Surrogate-model predictions

ML-predicted HSE gives a Hf-site vacancy adjacent to Al replacing Hf in Hf1 O2 [Pca2₁] (remark: shallow levels aren't counted) an E(-/2-) - E_VBM of 1.95 eV.